# Neural-network predictions for real and hypothetical materials

1. AuAg₂PSe₄ in Pmn2₁: ML-r²SCAN bulk elastic modulus 44.3 GPa
2. Cu2ZnBS3Cl in Pmn21, (010) surface: ML-r²SCAN ionization potential (IP) 5.29 eV
3. BeNa₂Se₂ in Ibam, (110) face: ML-r2SCAN+rVV10 ionization potential (IP) 3.89 eV
4. B2 TbZn(110) on top of cubic ZnAl₂O₄(100), lattice match 2: ML-r2SCAN+rVV10 (remark: this method failed a lab check) work per unit area to separate the interface into two free surfaces 3.19 J m-2